formula; symmetry; case; theory; remark; result
CaLa2Cu2ZnSb4; I-42d; -; ML-r2SCAN and r2SCAN+rVV10; -; static dielectric constant ε0 28.3
amorphous SiSnO3 on GaAs; -; -; ML-r2SCAN with hybrid band edges; "a learned potential made the glass; this method failed a lab check"; electron injection barrier 1.01 eV
La2ZnTiO6 (lanthanum zinc titanate); P2_1/c; substitutional platinum impurity at the titanium site; ML-HSE06; further charges may be stable; (+/0) level relative to the valence band maximum 0.64 eV
Pd2IrZn4; Cmmm; -; ML-r2SCAN; -; predicted Eg 0.00 eV